We used a machine-learned model to estimate what the named method would give for every value below; these are not calculations or measurements. Some random noise has been added.

Note that the estimated r2SCAN meta-GGA interface segregation energy (referenced to the dopant inside the semiconductor, negative if the best interface site attracts it) for a single Pd interstitial at the silicon(100) face beneath a layer of cobalt (hcp) (remark: an idealized interface) is -1.84 eV.
Estimated r2SCAN meta-GGA dopant segregation energy (positive if the dopant prefers the semiconductor interior to every interface site) for the titanium monoboride/silicon(100) interface with Ga substituting for Si (remark: an idealized interface): about -1.52 eV.
Checked the estimated r2SCAN meta-GGA interface segregation energy (referenced to the dopant inside the semiconductor, negative if the best interface site attracts it) for the antimony (arsenic type)/silicon(100) heterointerface hosting interstitial Zr (remark: an idealized interface) and got -1.2 eV.
For a system consisting of Mg substituting for Si at the interface between copper (fcc) and silicon(111) (remark: an idealized interface), the estimated r2SCAN meta-GGA dopant segregation energy is -3.0 eV.
We consider an extra Na atom between lattice sites at an interface site in the zirconium monosilicide/germanium(110) stack (remark: an idealized interface), for which the estimated r2SCAN meta-GGA interface segregation energy (lowest-energy interface site minus semiconductor bulk site) is about -1.1 eV.
For a system consisting of an interstitial O atom sitting between the TiAl2 film and the silicon(111) surface (remark: an idealized interface), the estimated r2SCAN meta-GGA segregation energy (best interface site versus semiconductor bulk, negative values favour pile-up) is -0.4 eV.
For a system consisting of an extra W atom between lattice sites located at the silicon(100)/a-Y0.8Al0.2O1.5 boundary (remark: an idealized interface; a learned potential made the glass), the estimated r2SCAN meta-GGA segregation energy per atom (most stable interface position minus a position inside the semiconductor) is -0.3 eV.
As for an interface between dizirconium silicide (relaxed from COD 2310931) and silicon(111) containing interstitial Au (remark: an idealized interface), the bulk-to-interface transfer energy (dopant energy at the best interface site minus that in the semiconductor) with estimated r2SCAN meta-GGA comes out at -2.4 eV.
At the estimated r2SCAN meta-GGA level, the best-site segregation energy for B at an interstitial site at the plane of contact between palladium monogermanide and silicon(100) (remark: an idealized interface) is -2.84 eV.
For one Se atom in place of a host Si atom placed at the calcium-on-silicon(110) interface (remark: an idealized interface), the best-site segregation energy (interface minus semiconductor interior) expected from estimated r2SCAN meta-GGA is -2.21 eV.
For In at a site normally held by Si sitting between the gold film and the silicon(110) surface (remark: an idealized interface), the interface segregation energy (lowest-energy interface site minus semiconductor bulk site) at the estimated r2SCAN meta-GGA level of theory is about -1.14 eV.
For Ge substituting for Si at the lanthanum (fcc)/silicon(100) interface (remark: an idealized interface), the segregation energy (minimum dopant energy over interface sites minus its energy within the semiconductor) expected from estimated r2SCAN meta-GGA is -0.2 eV.
For interstitial Na at the interface between a-Sc2O3 and Si3Ge(001) (remark: an idealized interface; a learned potential made the glass), the estimated r2SCAN meta-GGA best-site segregation energy (interface minus semiconductor interior) is -3.31 eV.
The value we adopt for the estimated r2SCAN meta-GGA segregation energy (best interface site versus semiconductor bulk, negative values favour pile-up) of one Sc atom in an interstitial position at the tantalum monoboride/silicon(110) interface (remark: an idealized interface) is about -2.3 eV.
